Learned estimates of DFT results for known or invented materials (not calculations):

Mo on the Mg site in Ra2MgMoO6 (Fm-3m, No. 225) (in the growth that favours it most) was studied in ML-r²SCAN with HSE06 band edges (remark: further charges may be stable), where its E_form (EF at midgap) equals -2.7 eV.